Machine-learning estimates, not calculations

## Ni2Si (001) on top of Fe2O3 (10-11)
ML-r2SCAN+rVV10 results
remark: this method failed a lab check: work of separation
work of separation W_sep: 2.3 J/m²

## CrSb (10-10) on top of MnGa (001)
ML-r2SCAN+rVV10 results
work of separation W_sep: 2.7 J/m²

## P4/nmm BaHBr(001) on P-3m1 SrMg2N2(0001)
ML-r2SCAN+rVV10 results
work of separation W_sep: 0.3 J/m²

## P-6m2 WC(10-10) on Pnma MoGe2(001)
ML-r2SCAN+rVV10 results
work of separation W_sep: 3.8 J/m²

## Pm-3m ScAl3(100) on I-42d AgAlS2(101)
ML-r2SCAN+rVV10 results
remark: this method failed a lab check: work of separation
work of separation W_sep: 1.6 J/m²

## P-6m2 LiPd(10-11) on Pm-3m FeCo(110)
ML-r2SCAN+rVV10 results
work of separation W_sep: 2.8 J/m²

## Zn (0001) on top of RbDyS2 (10-11)
ML-r2SCAN+rVV10 results
remark: this method failed a lab check: work of separation
work of separation W_sep: 0.6 J/m²

## I41/amd LuPO4(110) on Cmcm Ta3N5(110)
ML-r2SCAN+rVV10 results
work of separation W_sep: 0.9 J/m²

## Si3Ge (110) [diamond structure (100)] on top of SrTiO3 (100)
ML-r2SCAN+rVV10 results
work of separation W_sep: 1.8 J/m²

## Pm-3m CsPbBr3(110) on Fd-3m Mg2GeO4(110)
ML-r2SCAN+rVV10 results
work of separation W_sep: 1 J/m²

## F-43m ZnTe(110) on I4/m Ba2CaWO6(001)
ML-r2SCAN+rVV10 results
work of separation W_sep: 0.5 J/m²

## Si-terminated Mo3Si (110) (A15 structure)/Ga (010) interface
ML-r2SCAN+rVV10 results
remark: this method has passed no lab check, and failed one on pairs that react
work of separation W_sep: 2 J/m²

## Mo (110) on top of Zr (0001)
ML-r2SCAN+rVV10 results
work of separation W_sep: 4.5 J/m²

## YAg (110) on top of Ni3Ge (100)
ML-r2SCAN+rVV10 results
work of separation W_sep: 3.9 J/m²

## MoSi2 (001) on top of AuZn (110)
ML-r2SCAN+rVV10 results
work of separation W_sep: 2.2 J/m²

## BaO2 (001) on top of BaSnO3 (100)
ML-r2SCAN+rVV10 results
work of separation W_sep: 0.8 J/m²

## PtTe2 (0001) on top of Ti2InN (0001)
ML-r2SCAN+rVV10 results
work of separation W_sep: 2.5 J/m²

## IrO2 (110) on top of TaB (010)
ML-r2SCAN+rVV10 results
work of separation W_sep: 5.3 J/m²

## InN (11-20) on top of PbS (100)
ML-r2SCAN+rVV10 results
work of separation W_sep: 1.7 J/m²

## YPtSb (110) on top of Nb2O5 (001)
ML-r2SCAN+rVV10 results
work of separation W_sep: 1.5 J/m²

## P-6m2 WC(10-10) on Fm-3m LaN(100)
ML-r2SCAN+rVV10 results
remark: this method failed a lab check: work of separation
work of separation W_sep: 1.8 J/m²

## cubic GaN (100) on top of ZrS2 (0001)
ML-r2SCAN+rVV10 results
work of separation W_sep: 1.3 J/m²

## P-3m1 SiTe2(01-11) on Fm-3m MgS(100)
ML-r2SCAN+rVV10 results
remark: this method failed a lab check: work of separation
work of separation W_sep: 0.3 J/m²

## Al2O3 (01−12) (corundum structure)/Pt3Sn (111) interface
ML-r2SCAN+rVV10 results
remark: this method failed a lab check: a work of adhesion's change between two substrates
work of separation W_sep: 1.1 J/m²